Machine-learning estimates for known or invented materials (not calculations)

Compound & Space group & Theory & Unscreened plasma frequency [eV] \\
\hline
ScZn$_{12}$ & #139 & ML-r2SCAN meta-GGA & 5.7 \\
Au$_5$Fe$_4$ & #71 & ML-r2SCAN meta-GGA & 5.5 \\